Estimated by a model fitted to DFT

{"compound": "rutile SnO2", "system": "nearest-neighbor pair of a Mg_Sn substitution and Mg in place of one Sn atom", "method": "ML-predicted HSE06", "binding energy of the -2 complex [eV]": 0.88}
{"compound": "cubic InP", "space_group": "F-43m", "system": "F on P's site next to Si on In's site", "method": "ML-predicted HSE06", "neutral-state association energy [eV]": 0.84}
{"compound": "α-quartz SiO2", "space_group": "P3221", "system": "substitutional B on the Si site directly beside a single Lu atom replacing Si", "method": "surrogate HSE06", "charge-conserving binding energy for B_Si(0) + Lu_Si(0) → B_Si–Lu_Si(0) [eV]": 1.71}
{"compound": "CuAu-I ordered InGaAs2", "system": "complex of one Zn atom in place of a host Ga atom and one Ag atom in place of a host In atom at nearest-neighbour separation, an ordered alloy", "method": "estimated HSE06", "binding energy of the neutral pair [eV]": 0.13}
{"compound": "anatase TiO2", "system": "W_Ti substitution paired with zinc on the titanium site", "method": "ML-HSE06", "charge-conserving binding energy for W_Ti(+2) + Zn_Ti(-2) → W_Ti–Zn_Ti(0) [eV]": 0.61}
{"compound": "baddeleyite-type HfO2", "system": "nearest-neighbor pair of Mg in place of one Hf atom and Fe at a Hf site", "method": "estimated HSE06", "neutral binding energy [eV]": 0.7}
{"compound": "HfZrO4", "space_group": "Pc", "system": "N_O substitution next to a missing Zr atom, an ordered alloy", "method": "ML-HSE06", "stabilization energy of the pair in N_O(-1) + v_Zr(-4) → N_O–v_Zr(-5) [eV]": -0.67}
{"compound": "α-Al2O3", "system": "nearest-neighbour configuration of Sb substituting for Al and one Cl atom in place of a host O atom", "method": "ML-estimated HSE06", "defect-pair binding energy for Cl_O(-1) + Sb_Al(-2) → Cl_O–Sb_Al(-3) [eV]": 1.48}
{"compound": "bixbyite In2O3", "space_group": "Ia-3", "system": "Al_In-Mn_In complex", "method": "ML-HSE06", "fixed-charge binding energy for Al_In(0) + Mn_In(+2) → Al_In–Mn_In(+2) [eV]": 0.13}
{"compound": "monoclinic Ga2O3", "system": "C-on-O substitution adjacent to Fe substituting for Ga", "method": "estimated HSE06", "complex binding energy, C_O(+4) + Fe_Ga(+1) → C_O–Fe_Ga(+5) [eV]": 0.16}
{"compound": "zinc-blende GaAs", "system": "Nb on Ga's site next to Nb on Ga's site", "method": "ML-predicted HSE06", "binding energy with pair and constituents neutral [eV]": 0.34}
{"compound": "crystalline InGaZnO4, with Ga and Zn ordered in rows", "system": "substitutional tin on the indium sublattice beside a potassium atom occupying an indium site", "method": "surrogate HSE06", "binding energy (positive if they attract) (K_In(-1) + Sn_In(+1) → K_In–Sn_In(0)) [eV]": 0.56}
{"compound": "sinoite (Si2N2O)", "system": "Ti in place of one Si atom beside substitutional F on the O sublattice", "method": "surrogate HSE06", "energy lowering upon pairing, F_O(-1) + Ti_Si(-2) → F_O–Ti_Si(-3) [eV]": -0.19}
{"compound": "c-BN", "system": "1NN complex of substitutional Ga on the N site with the Al_B substitutional defect", "method": "ML-estimated HSE06", "E_B (neutral) [eV]": -0.18}
{"compound": "diamond cubic Si", "space_group": "Fd-3m", "system": "extra, interstitial Co atom next to interstitial H", "method": "surrogate HSE06", "neutral-state association energy [eV]": 1.71}
{"compound": "rhombohedral LaAlO3", "space_group": "R-3c", "system": "nearest-neighbor pair of Ge on the Al site and Ga in place of one La atom", "method": "ML-predicted HSE06", "binding energy (attraction positive) for Ga_La(+1) + Ge_Al(+1) → Ga_La–Ge_Al(+2) [eV]": -0.01}
{"compound": "zinc-blende SiGe", "system": "S_Ge substitution next to a Na atom at an interstitial site, an ordered alloy", "method": "surrogate HSE06", "fixed-charge binding energy (q = +3) [eV]": -0.66}
{"compound": "3C-SiC", "space_group": "F-43m", "system": "nearest-neighbour configuration of the Te-on-C substitution and B on the Si sublattice", "method": "estimated HSE06", "complex binding energy for total charge +1 [eV]": 2.35}
{"compound": "ceria (CeO2)", "space_group": "Fm-3m", "system": "nearest-neighbour pair of a single Sn atom replacing Ce and a single Mg atom replacing Ce", "method": "surrogate HSE06", "fixed-charge binding energy for Mg_Ce(+1) + Sn_Ce(0) → Mg_Ce–Sn_Ce(+1) [eV]": 0.61}
{"compound": "HfSiO4", "space_group": "I41/amd", "system": "V_Hf vacancy next to an O vacancy", "method": "surrogate HSE06", "binding energy (positive if they attract) (v_Hf(-2) + v_O(+2) → v_Hf–v_O(0)) [eV]": 2.99}
{"compound": "zinc-blende BAs", "system": "Si substituting for B paired with an extra, interstitial Cu atom", "method": "ML-predicted HSE06", "charge-conserving binding energy for Si_B(+1) + Cu_i(+1) → Si_B–Cu_i(+2) [eV]": -0.37}
{"compound": "zinc-blende ZnS", "system": "complex of phosphorus substituting for sulfur and a V_S vacancy", "method": "ML-estimated HSE06", "energy released by the reaction P_S(-1) + v_S(0) → P_S–v_S(-1) [eV]": 0.29}
{"compound": "germanium", "system": "first-neighbour pair formed by substitutional S on the Ge site and I at a site normally held by Ge", "method": "estimated HSE06", "energy released by the reaction I_Ge(+1) + S_Ge(0) → I_Ge–S_Ge(+1) [eV]": 2.05}
{"compound": "diamond", "system": "nearest-neighbour configuration of Pd substituting for C and Ga substituting for C", "method": "surrogate HSE06", "E_B (neutral) [eV]": 3.05}